Machine-learning estimates, not calculations

1. Te2O5(001) (P21)/Mg2Sn(111) (Fm-3m) junction: estimated r²SCAN+rVV10 work of separation 1.2 J/m^2
2. C2/c BiVO4(010) on Pna21 MgSiN2(010): estimated r²SCAN+rVV10 work of separation 2.13 J/m^2
3. YSi2(11-20) (P6/mmm)/GaAs(111)A (F-43m) junction: estimated r²SCAN+rVV10 (remark: this method failed a lab check: work of separation) work of separation 1.17 J/m^2
4. Ag(111) on BN(110) (zinc blende structure): estimated r²SCAN+rVV10 (remark: this method failed its lab check) work of separation 0.94 J/m^2